Surrogate-model predictions

A complex of Mg occupying one B site and a vacancy on the N sublattice at nearest-neighbour separation in cubic BN was studied in ML-estimated HSE06 (remark: shallow levels aren't counted), where its energy of the -1/-2 transition above the valence band top equals 5.23 eV.

A complex of a P_O substitution and a H_i interstitial in monoclinic HfO2 was studied in surrogate HSE06 (remark: shallow levels aren't counted), where its position of the +4/+2 level above the VBM equals 1.96 eV.

Within ML-hybrid DFT (HSE06), vanadium (V, which isn't a vacancy) on Si's site next to Zr on C's site in 3C-SiC in F-43m (remark: shallow levels aren't counted) is found to have a (0/−) acceptor level above the valence band of 2.12 eV.

An interstitial Fe atom immediately neighbouring a single Hf atom replacing Si in β-Si3N4 in P63/m was studied in ML-estimated HSE06 (remark: shallow levels aren't counted), where its E(+2/+1) − E_VBM equals 0.65 eV.

Within ML-predicted HSE06, the V_Mg defect directly beside F at an interstitial site in rock-salt MgO (remark: shallow levels aren't counted) is found to have a location of ε(+1/0) above the valence band edge of 0.56 eV.

Fe substituting for Al paired with a single Mg atom replacing Al at nearest-neighbour distance in wurtzite AlN was studied in ML-estimated HSE06 (remark: shallow levels aren't counted), where its 0/-1 ionization level above the VBM equals 1.09 eV.

The nearest-neighbour configuration of O at a site normally held by Si and S on the Si sublattice in diamond cubic Si in Fd-3m was studied in surrogate HSE06 (remark: shallow levels aren't counted), where its transition level above valence band (+2/+1) equals 0.44 eV.

The Cu_i-H_i pair in α-quartz SiO2 was studied in surrogate HSE06 (remark: shallow levels aren't counted), where its location of ε(0/-2) above the valence band edge equals 7.19 eV.

Within estimated HSE06, calcium substituting for gallium paired with an extra, interstitial fluorine atom in InGaZnO4 in P2/m (an ordered alloy) (remark: shallow levels aren't counted) is found to have a -1/-2 thermodynamic level (from VBM) of 1.38 eV.